Machine-learning estimates, not calculations

According to ML-predicted DFT-HSE06, a vanadium interstitial defect neighboring an antimony-on-tungsten substitution in 2H-Se2W has a binding energy (positive if they attract) (between neutral defects) of 1.74 eV.

According to ML-predicted DFT-HSE06, a selenium-on-oxygen substitution neighboring a sodium-on-gallium substitution (Se_O–Na_Ga) in beta-Ga2O3 (space group C2/m) has a binding energy (positive if they attract) (Na_Ga(-2) + Se_O(+2) → Na_Ga–Se_O(0)) of 2.2 eV.

At the surrogate DFT-HSE06 level, a sulfur-on-arsenic substitution neighboring a carbon-on-gallium substitution (S_As–C_Ga) in AsGa shows a binding energy (positive if they attract) (Fermi level at mid-gap) of -0.11 eV.

At the ML-DFT-HSE06 level, Ca on Hf's site next to interstitial N in monoclinic HfO2 (space group P21/c) shows a binding energy (positive if they attract) (Ca_Hf(0) + N_i(+3) → Ca_Hf–N_i(+3)) of 1.04 eV.

According to ML-predicted DFT-HSE06, an iron interstitial defect neighboring a carbon interstitial defect (Fe_i–C_i) in Si has a binding energy (positive if they attract) (C_i(0) + Fe_i(+1) → C_i–Fe_i(+1)) of 1.09 eV.

At the estimated DFT-HSE06 level, a sodium interstitial defect neighboring a scandium-on-hafnium substitution (Na_i–Sc_Hf) in hafnon (HfO4Si) shows a binding energy (positive if they attract) (Sc_Hf(-1) + Na_i(-1) → Sc_Hf–Na_i(-2)) of -0.03 eV.

According to estimated DFT-HSE06, a vacancy of Al next to interstitial Fe in wurtzite AlN (space group P63mc) has a binding energy (positive if they attract) (v_Al(-3) + Fe_i(+1) → v_Al–Fe_i(-2)) of 3.52 eV.

According to ML-DFT-HSE06, a sodium interstitial defect neighboring a carbon-on-magnesium substitution (Na_i–C_Mg) in MgO has a binding energy (positive if they attract) (C_Mg(-3) + Na_i(+1) + 2 e⁻ → C_Mg–Na_i(-4)) of 2.96 eV.

At the estimated DFT-HSE06 level, O on Te's site next to interstitial H in zinc-blende CdTe (space group F-43m) shows a binding energy (positive if they attract) (O_Te(0) + H_i(+1) → O_Te–H_i(+1)) of 0.86 eV.

At the ML-DFT-HSE06 level, a magnesium-on-indium substitution neighboring an arsenic-on-indium substitution (Mg_In–As_In) in InP shows a binding energy (positive if they attract) (Fermi level at the conduction band's bottom) of 0.12 eV.

At the ML-predicted DFT-HSE06 level, a cobalt interstitial defect neighboring a gallium-on-boron substitution (Co_i–Ga_B) in BN (space group F-43m) shows a binding energy (positive if they attract) (Ga_B(0) + Co_i(-1) → Ga_B–Co_i(-1)) of 1.09 eV.

At the ML-DFT-HSE06 level, Sr on La's site next to interstitial Cr in rhombohedral LaAlO3 (space group R-3c) shows a binding energy (positive if they attract) (Sr_La(-1) + Cr_i(0) → Sr_La–Cr_i(-1)) of 0.21 eV.

At the ML-estimated DFT-HSE06 level, a tantalum-on-gallium substitution neighboring a manganese-on-gallium substitution (Ta_Ga–Mn_Ga) in GaN shows a binding energy (positive if they attract) (Mn_Ga(-1) + Ta_Ga(+1) → Mn_Ga–Ta_Ga(0)) of 0.89 eV.

According to ML-predicted DFT-HSE06, Sc on Ge's site next to Sn on Ge's site in zinc-blende SiGe (space group F-43m) (an ordered alloy) has a binding energy (positive if they attract) (Fermi level at the valence band's top) of 0.01 eV.

According to estimated DFT-HSE06, an iron interstitial defect neighboring a nitrogen-on-oxygen antisite (Fe_i–N_O) in sinoite (N2OSi2) has a binding energy (positive if they attract) (N_O(0) + Fe_i(+2) → N_O–Fe_i(+2)) of 1.05 eV.

At the ML-predicted DFT-HSE06 level, a hafnium substitutional neighboring a gold substitutional (Hf_Ge–Au_Ge) in Ge shows a binding energy (positive if they attract) (Au_Ge(-1) + Hf_Ge(0) → Au_Ge–Hf_Ge(-1)) of 0.61 eV.

According to estimated DFT-HSE06, a titanium-on-silicon substitution neighboring a beryllium-on-silicon substitution (Ti_Si–Be_Si) in β-N4Si3 has a binding energy (positive if they attract) (between neutral defects) of 0.4 eV.

At the ML-DFT-HSE06 level, Zn on Zr's site next to interstitial Mn in monoclinic ZrO2 (space group P21/c) shows a binding energy (positive if they attract) (Zn_Zr(-2) + Mn_i(-1) → Zn_Zr–Mn_i(-3)) of 0.2 eV.

According to ML-predicted DFT-HSE06, a vacancy of O next to interstitial Co in α-quartz GeO2 (space group P3121) has a binding energy (positive if they attract) (v_O(0) + Co_i(+1) → v_O–Co_i(+1)) of 0.43 eV.

According to estimated DFT-HSE06, P on Al's site next to a vacancy of O in alpha-Al2O3 (space group R-3c) has a binding energy (positive if they attract) (P_Al(-4) + v_O(0) → P_Al–v_O(-4)) of 2.56 eV.

According to ML-estimated DFT-HSE06, an oxygen interstitial defect neighboring an antimony-on-silicon substitution (O_i–Sb_Si) in 4H-CSi has a binding energy (positive if they attract) (Fermi level at the conduction band's bottom) of 0.94 eV.

At the ML-DFT-HSE06 level, a magnesium-on-zinc substitution neighboring a potassium-on-gallium substitution (Mg_Zn–K_Ga) in GaInO4Zn (space group P2/m) (chemically ordered alloy) shows a binding energy (positive if they attract) (K_Ga(0) + Mg_Zn(0) → K_Ga–Mg_Zn(0)) of 0.11 eV.

At the surrogate DFT-HSE06 level, a chlorine interstitial defect neighboring a sodium-on-calcium substitution (Cl_i–Na_Ca) in CaF2 (space group Fm-3m) shows a binding energy (positive if they attract) (Fermi level at mid-gap) of 0.2 eV.

At the surrogate DFT-HSE06 level, P on O's site next to Sr on La's site in hexagonal La2O3 (space group P-3m1) shows a binding energy (positive if they attract) (P_O(-1) + Sr_La(-1) → P_O–Sr_La(-2)) of -0.05 eV.